Surrogate-model predictions

estimated r²SCAN+rVV10 predicts that copper (001) on a lanthanum indate (010) (orthorhombic perovskite structure) substrate (remark: this method failed a lab check: a work of adhesion's change between two substrates) has a separation work of 2.13 J/m².
estimated r²SCAN+rVV10 gives the NbPd3 (112)/rhodium monotelluride (10-10) interface an ideal work of separation (W_sep) of 2.23 J/m².
estimated r²SCAN+rVV10 predicts that the silicon ditelluride (0001)/scandium arsenide (100) interface has an ideal work of separation (W_sep) of 0.52 J/m².
estimated r²SCAN+rVV10 gives the LaPd3 (110)/OsAs2 (101) interface (remark: this method failed a lab check: work of separation) an ideal work of separation (W_sep) of 2.6 J/m².
estimated r²SCAN+rVV10 gives Pm-3m LaPb3(100) on P-3m1 CaMg2N2(10-11) (remark: this method failed a lab check: work of separation) an ideal work of separation (W_sep) of 0.97 J/m².
estimated r²SCAN+rVV10 gives the trititanium aluminide (0001)/Hf2N2S (0001) interface (remark: this method failed a lab check: work of separation) an ideal work of separation (W_sep) of 3.03 J/m².
estimated r²SCAN+rVV10 gives R-3m PtCoO2(0001) on I4/mmm BaO2(110) (remark: this method failed a lab check: work of separation) an ideal work of separation (W_sep) of 1.88 J/m².
estimated r²SCAN+rVV10 gives the IrGe (001)/holmium (10-11) interface an ideal work of separation (W_sep) of 3.82 J/m².
estimated r²SCAN+rVV10 predicts that the beryllium sulfide (111)B/InGaO3 (0001) interface has an ideal work of separation (W_sep) of 2.04 J/m².
estimated r²SCAN+rVV10 predicts that the ScPtSb (100)/Ca4P2O (001) interface has an ideal work of separation (W_sep) of 1.58 J/m².
estimated r²SCAN+rVV10 gives Pm-3m HoTl(111) on R-3m RbLaSe2(0001) (remark: this method failed a lab check: work of separation) an ideal work of separation (W_sep) of 0.54 J/m².
estimated r²SCAN+rVV10 predicts that the praseodymium dihydride (111)/lutetium tantalate (010) interface (remark: this method failed a lab check: work of separation) has an ideal work of separation (W_sep) of 1.03 J/m².
estimated r²SCAN+rVV10 gives Ru(0001) on Ta2Si(112) (CuAl2 structure) (remark: this method has passed no lab check, and failed one on pairs that react) a separation work of 5.1 J/m².
estimated r²SCAN+rVV10 gives Fm-3m Ni(100) on P63/mmc NiAs(10-10) an ideal work of separation (W_sep) of 3.24 J/m².
estimated r²SCAN+rVV10 gives Fm-3m Mg2Ge(111) on Pnma GeSe(001) an ideal work of separation (W_sep) of 0.51 J/m².
estimated r²SCAN+rVV10 predicts that the rhodium (110)/scandium dodecaboride (110) interface has an ideal work of separation (W_sep) of 5.12 J/m².
estimated r²SCAN+rVV10 predicts that the tantalum monoboride (001)/vanadium aluminum carbide (10-10) interface has an ideal work of separation (W_sep) of 2.89 J/m².
estimated r²SCAN+rVV10 gives the GaO2H (100)/aluminum tetraoxycarbide (010) interface an ideal work of separation (W_sep) of 1.09 J/m².
estimated r²SCAN+rVV10 predicts that Cmc21 WP2(010) on Pmmn TaNi3(010) has an ideal work of separation (W_sep) of 3.91 J/m².
estimated r²SCAN+rVV10 gives the erbium antimonide (100)/magnesium tetraboride (101) interface (remark: this method failed a lab check: work of separation) an ideal work of separation (W_sep) of 1.47 J/m².
estimated r²SCAN+rVV10 predicts that the FeNi3 (110)/strontium molybdate (112) interface (remark: this method failed a lab check: work of separation) has an ideal work of separation (W_sep) of 1.24 J/m².
estimated r²SCAN+rVV10 gives the titanium (10-11)/Ti5Al2C3 (0001) interface an ideal work of separation (W_sep) of 4.08 J/m².
estimated r²SCAN+rVV10 predicts that palladium (001) on an yttrium disilicate (110) (thortveitite structure) substrate (remark: this method failed a lab check: a work of adhesion's change between two substrates) has a separation work of 1.16 J/m².
estimated r²SCAN+rVV10 predicts that the zirconium digermanide (010)/barium hexafluorostannate (10-10) interface (remark: this method failed a lab check: work of separation) has an ideal work of separation (W_sep) of 1.92 J/m².